About these data: all values are estimated by a machine-learned model of the named method and are neither calculated nor measured. Some random noise has been added.

Next is the titanium interstitial at the interface of Si(001) with an overlayer of a-Mg0.8Al0.2O1.1 (remark: an idealized interface; a learned potential made the glass), where surrogate r2SCAN meta-GGA puts the segregation energy at about -0.7 eV.
Method: surrogate HSE06 hybrid DFT; property: interstitial trapping energy (energy before capture minus energy after, neutral charge states throughout); structure: the As3V cluster in diamond cubic elemental silicon after capturing interstitial oxygen; value: about 1.32 eV.
Estimated minimum segregation energy (interface minus semiconductor interior, at the most favourable site) for the Se_Ge substitutional defect at the boundary between Ge(111) and a film of Sn (remark: an idealized interface) (surrogate r2SCAN meta-GGA): about -1.5 eV.
Within surrogate r2SCAN meta-GGA, the energy of segregation (dopant at the optimal interface site minus dopant in the semiconductor) for an extra tantalum atom between lattice sites at the interface of Si(111) with an overlayer of TaNi2 (relaxed from COD 1522278) (remark: an idealized interface) comes to -2.1 eV.
Density functional theory with surrogate HSE06 hybrid DFT puts the binding energy (positive if they attract) (between neutral defects) for Cd on Si's site next to Ta on Si's site in diamond cubic Si (Fd-3m) at about 0.8 eV.
Next is the aluminum interstitial placed at the a-ScTaO4-on-Si(001) interface (remark: an idealized interface; a learned potential made the glass), where surrogate r2SCAN meta-GGA puts the segregation energy (minimum dopant energy over interface sites minus its energy within the semiconductor) at about -1.9 eV.
Result for Sb(0001) in contact with wurtzite-type ZnO(10-10) across an interface containing 0.83 ML of boron (remark: not checked against measurements), surrogate r2SCAN meta-GGA level, work of separation (relaxed separated slabs minus the joined interface, per unit area, with the impurity on its preferred side): 0.4 J/m².
In the case of the interface between RuAl(110) and rutile-type IrO2(110) containing 6.7e14 atoms/cm² of chlorine (remark: this method has passed no lab check, and failed one on pairs that react), the relaxed work of separation (cost per unit area of detaching the film, with the impurity on the more favourable face) from surrogate r²SCAN+rVV10 is 0.4 J/m².
Method: surrogate r²SCAN+rVV10; property: impurity-modified work of separation; structure: RuAl(110) bonded to orthorhombic perovskite-type SrHfO3(001) with 6.4 atoms/nm² of zirconium in between (remark: this method failed a lab check: a work of adhesion's change between two substrates); value: 2.0 J/m².
Turning to the Al_i defect placed at the HfGe-on-Si(110) interface (remark: an idealized interface), the surrogate r2SCAN meta-GGA interfacial segregation energy (energy at the preferred interface site, taking the semiconductor interior as zero) amounts to -3.0 eV.
For a system consisting of the complex formed by substitutional F and substitutional Sc in diamond cubic Si (Fd-3m, cubic), the surrogate HSE06 hybrid DFT binding energy (positive if they attract) (between neutral defects) is 3.58 eV.
We report the surrogate r2SCAN meta-GGA segregation energy for an interstitial carbon atom at the W/Si(110) interface (remark: an idealized interface) as about -2.4 eV.
With exchange and correlation described by surrogate HSE06 hybrid DFT, the E_bind (positive if bound) for neutral pair from neutral constituents for Nb on Ge's site next to Te on Ge's site in diamond-cubic Ge (Fd-3m) is 1.5 eV.
